Machine-learning estimates, not calculations

Task: estimate the ML-r2SCAN+rVV10 result for the α-cristobalite-structured SiO2 (001)–Pb (111) interface (remark: this method failed a lab check: a work of adhesion's change between two substrates).
Answer: interfacial work of separation 0.8 J/m2